compound	symmetry	functional	result
La2Al2InMo3Pt	Amm2	ML-DFT-r2SCAN	absorption of a small sphere in water (700 to 1350 nm) 4.0 μm²/μm³
In8Pt	I4/mmm	ML-DFT-r2SCAN	interband ε2 (2 eV) 19